Estimated by a model fitted to DFT

Hf0.5Zr0.5O2 in hafnia's polar orthorhombic form, with Hf and Zr in alternate (001) planes, extra, interstitial sodium atom beside yttrium replacing a zirconium atom by ML-estimated HSE06 => binding energy (Fermi level at the host's own trapped hole's level) 0.03 eV
zinc-blende GaAs (space group F-43m), substitutional Ca on the Ga site in the first coordination shell of O at an interstitial site by ML-HSE06 => neutral complex dissociation energy 0.28 eV